Formula; Symmetry; Theory; Remark; Result
tetragonal SnRuLi2N(112) surface; P4/mmm; ML-r2SCAN; -; workfunction 3.66 eV
cubic ScTe2; Pa-3; ML-r2SCAN; -; rigidity modulus 18.8 GPa
orthorhombic Sn7Pr8Ba; Amm2; ML-r2SCAN; -; bulk resistivity at room temperature 106 micro-ohm cm
Al0.625Ga0.375Sb/In0.5625Ga0.4375As heterojunction, pseudomorphic on InAs(001); -; ML-HSE06+SOC; this method failed a lab check; valence band offset E_v(first layer) − E_v(second layer) 0.22 eV
amorphous Si59Y23Mg18 oxynitride with 7% N; -; ML-HSE06; a learned potential made the glass; estimated band gap E_g including band-tail states 5.07 eV
orthorhombic AlTi3(100) surface; Pmmn; ML-r2SCAN; -; workfunction 4.29 eV
amorphous La0.8Zr0.2O1.6; -; ML-r2SCAN+rVV10; a learned potential made the glass; Young's modulus 86 GPa
monoclinic GaAlAc8N10; P2; ML-r2SCAN; -; hole effective mass m_p* 1.38 m_e